Properties predicted by machine learning for materials that may not exist (not calculations)

According to ML-HSE06 hybrid DFT, Pb2GePoO6 in C2/m has an ε_inf of 6.04.
At the ML-r2SCAN and HSE06 level, Cs6K3VCu2F18 in C2/c shows an ε_inf of 2.17.
At the ML-r2SCAN meta-GGA level, HfZrO4 in P21/c shows an ε_inf of 4.55.
At the ML-HSE06 hybrid DFT level, CsNiCl3 in P63/mmc shows an ε_inf of 3.04.
According to ML-r2SCAN meta-GGA, the potassium aluminum tin fluoride KAlSn2F12 in P-31c has an ε_∞ (r2SCAN) of 1.97.
At the ML-r2SCAN and HSE06 level, EuBi2O4Br in P4/mmm shows an ε_inf of 5.17.
According to ML-HSE06 hybrid DFT, Sr12Mg5Te8N6 in Pm has an ε_inf of 5.55.
At the ML-r2SCAN meta-GGA level, Tl2Ca2MgSn2Te6 in Pc shows an ε_∞ (r2SCAN) of 11.6.
At the ML-r2SCAN meta-GGA level, BaSO4 in Cm shows an ε_∞ (r2SCAN) of 2.52.
According to ML-HSE06 hybrid DFT, the bismuth rhodium fluoride BiRhF6 in R-3 has an ε_inf of 3.00.
At the ML-HSE06 hybrid DFT level, Li8CeHf6Si2O22 in P-1 shows an ε_inf of 3.45.
At the ML-r2SCAN and r2SCAN+rVV10 level, ZrSnTeSe3 in Cmc2_1 shows an ε_inf of 10.2.
According to ML-r2SCAN meta-GGA, K3RbGa4O8 in P21/c has an ε_∞ (r2SCAN) of 2.88.
At the ML-HSE06 hybrid DFT level, La2Ta2O7Br2 in P4_2/m shows an ε_inf of 4.32.
At the ML-r2SCAN meta-GGA level, the aluminum cadmium gold sulfide Al3Cd3AuS8 in Cm shows an ε_∞ (r2SCAN) of 5.35.
According to ML-r2SCAN+U and HSE06, Cs2RbFeBr5F in Cm has an ε_inf of 2.89.
According to ML-HSE06, on the structure from r2SCAN, CdSc3GaAl2O10 in C2/c has a high-frequency dielectric constant (HSE06) of 3.56.
According to ML-r2SCAN+U and HSE06, the titanium vanadium oxide TiVO4 in Cm has an ε_inf of 5.44.
At the ML-HSE06 hybrid DFT level, the calcium hafnium oxide Ca2Hf3O8 in P6_3mc shows an ε_inf of 3.41.
According to ML-HSE06, on the structure from r2SCAN+U, NaNiAsO4 in Pnma has an ε_inf of 3.08.
According to ML-r2SCAN meta-GGA, AgAlTe2 in I-42d has an ε_∞ (r2SCAN) of 7.63.
According to ML-r2SCANh, Gd7AlV2B2O20 in P21 has an ε_inf of 3.83.
According to ML-HSE06 hybrid DFT, the hafnium tin oxide Hf2SnO5 in Cmmm has an ε_inf of 4.93.
According to ML-r2SCAN meta-GGA, the samarium tungsten oxide Sm6WO12 in R-3 has an ε_inf of 4.33.